Estimated by a model fitted to DFT

| Crystal | Method | Remark | Separation work [J/m^2] |
|---|---|---|---|
| Pnma Cr3C(010)/Fddd titanium digermanide (001) | surrogate r²SCAN+rVV10 | - | 4.89 |
| I4/mcm copper dialuminide (101)/Pm-3m LiTl(110) | surrogate r²SCAN+rVV10 | - | 1.49 |
| P6_3/mmc zirconium(10-11)/R-3 calcium stannate (01-12) | surrogate r²SCAN+rVV10 | this method failed a lab check: work of separation | 3.14 |
| Fm-3m actinium dihydride (111)/P2_1/m Nb2Se3(10-1) | surrogate r²SCAN+rVV10 | - | 1.34 |
| P6_3/mcm Zr5Al3C(0001)/I4/mmm protactinium(110) | surrogate r²SCAN+rVV10 | - | 3.68 |
| Pm-3m CsCl(110) on I4/m Ba2CaWO6(110) | surrogate r²SCAN+rVV10 | - | 0.54 |
| R-3m antimony(0001)/Pnma thorium disulfide (001) | surrogate r²SCAN+rVV10 | this method failed a lab check: work of separation | 0.63 |
| P6/mmm TiB2(0001) on Fd-3m ScNi2(111) | surrogate r²SCAN+rVV10 | - | 5.01 |
| I4/mmm WSi2(001) on I-42m Cu2CdSnTe4(001) | surrogate r²SCAN+rVV10 | this method failed a lab check: work of separation | 1.23 |
| Fm-3m diiridium phosphide (111)/Cmcm BaPd(010) | surrogate r²SCAN+rVV10 | - | 1.79 |
| Pm-3n Mo3Si(100) on P4/mmm PdHg(101) | surrogate r²SCAN+rVV10 | - | 2.81 |
| Fm-3m platinum(111)/I4/mcm dinickel boride (110) | surrogate r²SCAN+rVV10 | - | 4.2 |